Machine-learning estimates, not calculations

Formula & Theory & Work of separation [J/m²] \\
\hline
I4/mmm Ba4As2O(101) on F-43m BeSe(110) & ML-estimated r²SCAN+rVV10 & 0.43 \\